Calculated results with some random noise added

At the approximate HSE06 level, a C_O substitution paired with Sr on the Hf site in HfZrO4 [Pc] (an ordered alloy) shows a binding energy in the neutral charge state of 5.42 eV.